Approximate values from a learned model for real and hypothetical materials

Calculations on the amorphous SiO2/HfO2 interface modified by an oxide layer of 75 at.% Ga and 25 at.% Po on a cation basis with ML-r²SCAN (remark: a learned potential made the glass; this method failed a lab check; the HfO2 is largely crystalline) yield a ΔVt of -0.291 V. With ML-r²SCAN, we obtain for the amorphous SiO2/HfO2 interface modified by an oxide layer of 75 at.% Pm and 25 at.% Ca on a cation basis (remark: a learned potential made the glass; this method failed a lab check; the HfO2 is largely crystalline) a ΔVt of -0.666 V.